Surrogate-model predictions

With surrogate r²SCAN+rVV10, we obtain for Fm-3m Pt(111) on P63mc ZnO(0001)B (remark: this method failed a lab check: work of separation) a work per unit area to separate the interface into two free surfaces of 1.8 J/m^2.

With surrogate r²SCAN+rVV10, we obtain for Nb₃Te (100) grown on Sr₂B₂O₅ (001) (remark: this method failed a lab check: work of separation) a work per unit area to separate the interface into two free surfaces of 1.4 J/m^2.